Machine-learning estimates, not calculations

Hf(0001) on Ca2AsI(10-14) by surrogate r²SCAN+rVV10 (remark: this method failed a lab check: work of separation) → work of interfacial separation 1.23 J/m^2
Cr(110) on CoSi(100) by surrogate r²SCAN+rVV10 → work of interfacial separation 4.12 J/m^2
NbTe4(110) on ZrN(100) by surrogate r²SCAN+rVV10 → work of interfacial separation 1.05 J/m^2
LiNbO2(0001) on Ba3Nb2O8(0001) by surrogate r²SCAN+rVV10 → work of interfacial separation 1.49 J/m^2